ML-PBE0 gives Mg6CdMnFe8Al8O32 (P1) a net spin moment of 0.12 Bohr magnetons per atom.